# Neural-network predictions (not calculations)

ML-r2SCAN+rVV10 gives the (10-2) face of LaKP2Se6 [No. 14] an E_vac − E_VBM of 5.4 eV.
ML-r2SCAN+D4 predicts that the (0001) face of In2GeSe4 [No. 164] has an E_vac − E_VBM of 5.3 eV.
ML-r2SCAN predicts that the (10-14) face of Ti7GeV16O56 [No. 148] has an E_vac − E_VBM of 8.0 eV.
ML-r2SCAN predicts that the (100) face of PbAgTlSb2S5 [No. 2] has an E_vac − E_VBM of 5.1 eV.
ML-r2SCAN+rVV10 gives the (001) face of VSrK7Se7O9 [No. 2] an E_vac − E_VBM of 4.2 eV.
ML-r2SCAN gives the (112) surface of GaBiO3 [Imma] an E_vac − E_VBM of 6.1 eV.
ML-r2SCAN predicts that the (101) surface of Ba2KGaO4 [P4/mmm] has an E_vac − E_VBM of 3.6 eV.
ML-r2SCAN+rVV10 gives the (111) face of MgCa3Te4 [No. 65] an E_vac − E_VBM of 5.0 eV.
ML-r2SCAN+rVV10 predicts that the (111) face of AgAsSe3 [No. 201] has an E_vac − E_VBM of 5.2 eV.
ML-r2SCAN+rVV10 gives the (10-110) face of SrSi2S5 [No. 167] an E_vac − E_VBM of 6.2 eV.
ML-r2SCAN gives the (100) face of Ru2ZrO6 [No. 60] an E_vac − E_VBM of 5.2 eV.
ML-r2SCAN predicts that the (100) face of Ba2OSe [No. 119] has an E_vac − E_VBM of 3.7 eV.